Task: estimate the ML-r²SCAN+rVV10 result for Sr₆Te₅Se [C2/m, #12].
Answer: estimated derivative of the band gap with respect to ln V 2.5 eV

Task: estimate the ML-r²SCAN + SOC result for MgAcGeBr [R3̄m, #166].
Answer: valence-band spin-splitting strength αv 0.000 eV Å

Task: estimate the ML-r²SCAN+rVV10 shifted to the HSE06 gap result for C₃H₁₀CdCl₂O₂Se [Pna2₁, #33].
Answer: Abbe's number 40

Task: estimate the ML-r2SCAN result for Co2RhIn4 [R-3m].
Answer: wavelength of the reflectance dip 436 nm

Task: estimate the ML-r²SCAN+rVV10 result for MgNaRbSiSe₄ [P4̄2c, #112].
Answer: Young's modulus E 34 GPa

Task: estimate the ML-r2SCAN result for Hg₂Cu₄GaInS₈ [P2₁, #4].
Answer: hole-polaron mass m_pol 1.1 m_0

Q: What does ML-r²SCAN+rVV10 give for YLaSn₂Se₄ [P2/m, #10]?
A: The negative ratio of transverse to axial strain is 0.29.

Task: estimate the ML-r2SCAN result for IrCoMn₆ [P6̄m2, #187].
Answer: interband imaginary permittivity ε″ at 0.75 eV 37

Task: estimate the ML-r2SCAN result for AuCrSe2 [R-3m].
Answer: largest magnetic moment from the spin density integrated over an atomic sphere 2.9 μ_B

Q: What does ML-r2SCAN give for GdCo9Si4 [I4/mcm]?
A: The elastic stiffness C11 is 302 GPa.

Task: estimate the ML-r²SCAN+U result for VNbO₅ [Pnma, #62].
Answer: isochoric specific heat capacity (298 K) 0.58 J/(g K)

Task: estimate the ML-r²SCAN shifted to the HSE06 gap result for Lu4Si2O7S3 [I41/amd].
Answer: optical anisotropy Δn (589 nm) 0.010